Surrogate-model predictions

| Formula | Symmetry | System | Theory | Remark | Result |
|---|---|---|---|---|---|
| hafnon (HfSiO4) | - | Be_Hf substitution paired with Te on the O site | estimated HSE06 | - | binding energy with the Fermi level at the valence band's top 3.41 eV |
| β-Si3N4 | - | 1NN complex of an interstitial Li atom with Mg at a site normally held by Si | estimated HSE06 | - | neutral binding energy 5.63 eV |
| WS2 | P63/mmc | Br atom at an interstitial site with charge -1, bulk 2H | estimated r2SCAN | - | migration enthalpy 1.02 eV |
| hexagonal La2O3 | P-3m1 | In on La's site next to Si on La's site | estimated HSE06 | - | binding energy of the complex formed via In_La(0) + Si_La(+1) → In_La–Si_La(+1) 0.33 eV |
| wurtzite AlN | - | nearest-neighbour configuration of As at a site normally held by N and substitutional Sc on the Al site | ML-predicted HSE06 | - | binding energy (positive if they attract) (As_N(+3) + Sc_Al(0) + h⁺ → As_N–Sc_Al(+4)) 0.66 eV |
| zinc-blende CdTe | - | 1NN complex of Ti substituting for Cd with one H atom in an interstitial position | surrogate HSE06 | - | pair binding energy (Ti_Cd(0) + H_i(+1) → Ti_Cd–H_i(+1)) 0.5 eV |
| Si-I | - | Ni_i interstitial beside a Co atom at an interstitial site | ML-HSE06 | - | binding energy with pair and constituents neutral 0.18 eV |
| θ-Al2O3 | C2/m | Co interstitial in the first coordination shell of the V_O defect | ML-predicted HSE06 | - | binding energy for v_O(+1) + Co_i(+1) → v_O–Co_i(+2) 0.4 eV |
| polar orthorhombic HfO2 | - | Ni interstitial and Sr occupying one Hf site on neighbouring sites | estimated HSE06 | shallow levels aren't counted | thermodynamic charge transition level (0/-1) from the valence band 2.78 eV |
| zinc-blende GaAs | F-43m | complex of a single Al atom replacing Ga and Cl on the As sublattice at nearest-neighbour separation | ML-predicted HSE06 | - | complex binding energy with E_F at the valence band's top 0.16 eV |
| orthorhombic Si2N2O | - | Y atom occupying a Si site beside a Mn atom occupying a Si site | surrogate HSE06 | - | stabilization energy of the pair in Mn_Si(0) + Y_Si(0) → Mn_Si–Y_Si(0) 1.14 eV |
| wurtzite GaN | - | In on Ga's site next to a vacancy of Ga | ML-estimated HSE06 | - | binding energy of the complex formed via In_Ga(0) + v_Ga(-1) → In_Ga–v_Ga(-1) 0.14 eV |
| ZrO2 | - | N_O–V_O complex in charge state +3, monoclinic | ML-predicted r2SCAN | - | migration barrier 1.88 eV |
| rutile TiO2 | - | Cu in place of one Ti atom paired with a F_i interstitial | ML-predicted HSE06 | - | binding energy of the neutral pair 0.78 eV |
| bixbyite In2O3 | Ia-3 | nearest-neighbour pair of F at an interstitial site and the N_i defect | estimated HSE06 | - | binding energy of the complex formed via F_i(-1) + N_i(+2) → F_i–N_i(+1) 1.14 eV |
| TaN | P-6m2 | Br on the Ta site paired with a Ta vacancy, WC-type | ML-estimated r2SCAN | - | hopping barrier for long-range diffusion 3.76 eV |
| bixbyite Sc2O3 | - | complex of Mg on the Sc site and a missing O atom | ML-predicted HSE06 | - | binding energy in the neutral charge state 3.97 eV |
| tetragonal SrTiO3 | I4/mcm | nearest-neighbor pair of a Ta_Sr substitution and Be substituting for Ti | estimated HSE06 | - | fixed-charge binding energy (q = -1) 0.19 eV |
| beta-Ga2O3 | C2/m | P on O's site next to interstitial N | estimated HSE06 | - | binding energy for P_O(-1) + N_i(-1) → P_O–N_i(-2) -0.1 eV |
| CuAu-I ordered InGaAs2 | P-4m2 | B_In-Sr_Ga complex, an ordered alloy | ML-predicted HSE06 | - | binding energy when E_F lies at the valence band's top 0.62 eV |
| 4H-CSi | P63mc, No. 186 | vanadium incorporated on the Si sublattice complexed with vanadium incorporated on the Si sublattice | ML-HSE | - | association energy (isolated defects minus complex) for (vanadium(Si)–vanadium(Si))′′ from vanadium(Si)′ + vanadium(Si)′ -0.22 eV |
| BeO | - | Sc_Be–V_Be pair with charge -1, wurtzite | ML-predicted HSE06 | - | migration enthalpy 2.28 eV |
| diamond (C) | - | beryllium on the carbon site next to a nitrogen atom at an interstitial site | surrogate HSE06 | shallow levels aren't counted | (0/-1) level measured from the valence band maximum 2.28 eV |
| zinc-blende InP | F-43m | V_P-O_i pair | ML-predicted HSE06 | - | neutral-state association energy 1.2 eV |